Machine-learning estimates, not calculations

| Compound | Functional | Remark | Interface separation energy [J m⁻²] |
|---|---|---|---|
| hexagonal Co(10-10)/orthorhombic ScGe2(021) interface | ML-estimated r²SCAN+rVV10 | - | 3.06 |
| tetragonal Pd4Se(100)/rhombohedral CaCN2(11-20) interface | ML-estimated r²SCAN+rVV10 | this method failed a lab check: work of separation | 1.05 |